Estimated by a model fitted to DFT

crystal & space group & case & method & remark & result \\
\hline
zinc-blende GaP & F-43m & Fe on Ga's site next to interstitial N & ML-predicted HSE06 hybrid DFT & shallow levels aren't counted & transition level below conduction band (0/-1) 1.11 eV \\
monoclinic zirconia & - & In-N pair (In(Zr)–N(i)) & ML-HSE06 hybrid DFT & - & binding energy (positive if they attract) (In_Zr(-1) + N_i(+1) → In_Zr–N_i(0)) 0.54 eV \\